Neural-network predictions for known or invented materials

Calculations on GaHf2C (R3m) with ML-r2SCAN meta-GGA yield a ratio of bulk to shear moduli (K/G) of 1.39.